Rough figures, taken from calculations and perturbed at random

Calculations on the Ge_Ga-V_O pair in beta-Ga2O3 with approximate HSE06 (remark: at or just beyond a band edge in HSE06) yield an energy of the +1/-1 transition above the valence band top of 4.14 eV.